amorphous HfO2 covered by largely disordered TiZn by ML-r2SCAN (remark: a learned potential made the glass; this method failed a lab check) → effective metal work function 3.7 eV
amorphous SiO2 covered by Nb3Cd by ML-r2SCAN (remark: a learned potential made the glass; this method failed a lab check) → effective metal work function 3.8 eV
amorphous HfO2 covered by largely disordered CaZr by ML-r2SCAN (remark: a learned potential made the glass; this method failed a lab check) → effective metal work function 3.3 eV
amorphous Al2O3 covered by crystalline Al3Mo, interfacial oxygen 4.5 nm⁻² by ML-r2SCAN (remark: a learned potential made the glass; this method failed a lab check) → effective metal work function 3.7 eV
amorphous ZrO2 covered by Rh3Hf by ML-r2SCAN (remark: a learned potential made the glass; this method failed a lab check) → effective metal work function 4.4 eV
crystalline Hf3CrN4 on amorphous HfO2 by ML-r2SCAN (remark: a learned potential made the glass; this method failed a lab check) → effective metal work function 3.8 eV
amorphous HfSiO4 covered by Sr3Ir by ML-r2SCAN (remark: a learned potential made the glass; this method failed a lab check) → effective metal work function 3.7 eV
amorphous HfO2 covered by Ca3Pt, interfacial oxygen 7 nm⁻² by ML-r2SCAN (remark: a learned potential made the glass; this method failed a lab check) → effective metal work function 3.5 eV
amorphous HfSiO4 covered by crystalline AuZn by ML-r2SCAN (remark: a learned potential made the glass; this method failed a lab check) → effective metal work function 4.6 eV
amorphous SiO2 covered by ZnTa by ML-r2SCAN (remark: a learned potential made the glass; this method failed a lab check) → effective metal work function 4.0 eV
amorphous HfSiO4 covered by Y3Al, interfacial oxygen 2 nm⁻² by ML-r2SCAN (remark: a learned potential made the glass; this method failed a lab check) → effective metal work function 3.7 eV
Lu3Ta on amorphous ZrO2 by ML-r2SCAN (remark: a learned potential made the glass; this method failed a lab check) → effective metal work function 3.6 eV
amorphous ZrO2 covered by crystalline Zr3TiC4 by ML-r2SCAN (remark: a learned potential made the glass; this method failed a lab check) → effective metal work function 4.3 eV
amorphous ZrO2 covered by largely disordered AlIr by ML-r2SCAN (remark: a learned potential made the glass; this method failed a lab check) → effective metal work function 4.1 eV
amorphous SiO2 covered by Sc3Nb by ML-r2SCAN (remark: a learned potential made the glass; this method failed a lab check) → effective metal work function 3.3 eV
amorphous Al2O3 covered by crystalline Ru3Sc by ML-r2SCAN (remark: a learned potential made the glass; this method failed a lab check) → effective metal work function 4.2 eV
amorphous HfO2 covered by crystalline MoNi by ML-r2SCAN (remark: a learned potential made the glass; this method failed a lab check) → effective metal work function 4.2 eV
amorphous Al2O3 covered by crystalline Ni3W, interfacial oxygen 2 nm⁻² by ML-r2SCAN (remark: a learned potential made the glass; this method failed a lab check) → effective metal work function 4.7 eV
amorphous Al2O3 covered by crystalline Ti3TaN4, interfacial oxygen 7 nm⁻² by ML-r2SCAN (remark: a learned potential made the glass; this method failed a lab check) → effective metal work function 5.8 eV
amorphous ZrO2 covered by Ta3Be by ML-r2SCAN (remark: a learned potential made the glass; this method failed a lab check) → effective metal work function 3.9 eV
amorphous HfO2 covered by HfSi3, interfacial oxygen 2 nm⁻² by ML-r2SCAN (remark: a learned potential made the glass; this method failed a lab check) → effective metal work function 4.0 eV
amorphous HfO2 covered by Pt3Co by ML-r2SCAN (remark: a learned potential made the glass; this method failed a lab check) → effective metal work function 5.0 eV
amorphous Al2O3 covered by Zn3Al by ML-r2SCAN (remark: a learned potential made the glass; this method failed a lab check) → effective metal work function 3.7 eV
Ru3Hf on amorphous ZrO2 by ML-r2SCAN (remark: a learned potential made the glass; this method failed a lab check) → effective metal work function 4.2 eV